Estimated by a model fitted to DFT

Compound & Method & Remark & Work of separation [J/m2] \\
\hline
hexagonal Cr$_2$AlC(0001) covered by hexagonal Pt$_2$Ge(10$\bar{1}$0) & ML-estimated r2SCAN+rVV10 & - & 4.54 \\
Pbcn FeAl3Si2(001) on Fm-3m Pt(100) & ML-estimated r2SCAN+rVV10 & - & 5.2 \\
cubic LaN(100) covered by B1 HoS(100) & ML-estimated r2SCAN+rVV10 & this method failed a lab check: work of separation & 1.85 \\
ε-Ni$_3$N(11$\bar{2}$1) covered by face-centered cubic Rh(111) & ML-estimated r2SCAN+rVV10 & - & 4.35 \\
trigonal La$_2$O$_3$(01$\bar{1}$1) covered by tetragonal CuAu(101) & ML-estimated r2SCAN+rVV10 & this method failed a lab check: work of separation & 0.91 \\
face-centered cubic Au(111) covered by orthorhombic BaAg$_2$(121) & ML-estimated r2SCAN+rVV10 & - & 1.9 \\
cubic LiBr(100) covered by cubic RuAl(110) & ML-estimated r2SCAN+rVV10 & this method failed a lab check: work of separation & 0.51 \\
cubic LaH$_2$(110) covered by hexagonal TaSi$_2$(10$\bar{1}$0) & ML-estimated r2SCAN+rVV10 & - & 2.03 \\